Machine-learning estimates, not calculations

ML-HSE06 run on zinc-blende Si0.5Ge0.5, complex of an Au-on-Si substitution and a S-on-Si substitution, ordered alloy (remark: shallow levels aren't counted) finished: transition level above valence band (0/-1) = 0.82 eV
ML-predicted HSE06 run on 2H-WSe2 [P63/mmc], Ag on W's site next to interstitial Be (remark: shallow levels aren't counted) finished: transition level above valence band (+1/0) = 0.29 eV
ML-predicted HSE06 run on 3C-SiC [F-43m], Cl on C's site next to Zn on Si's site finished: binding energy (positive if they attract) (between neutral defects) = 5.7 eV
estimated HSE06 run on hexagonal La2O3, complex of a P-on-La substitution and an O-site vacancy (remark: shallow levels aren't counted) finished: transition level above valence band (+2/+1) = 3.8 eV
ML-HSE06 run on cubic diamond (C), complex of Te on a lattice site and Be in an interstitial position finished: binding energy (positive if they attract) (Fermi level at the conduction band's bottom) = 1.12 eV
ML-estimated r²SCAN run on polar orthorhombic HfO2 [Pca21], C interstitial migration, neutral charge state finished: migration barrier = 1.34 eV
ML-HSE06 run on bixbyite In2O3 [Ia-3], Hf on In's site next to W on In's site finished: binding energy (positive if they attract) (Hf_In(+1) + W_In(+3) + e⁻ → Hf_In–W_In(+3)) = -0.53 eV
ML-HSE06 run on α-GaN, complex of a F-on-N substitution and a W-on-Ga substitution (remark: shallow levels aren't counted) finished: transition level below conduction band (+3/+2) = 1.63 eV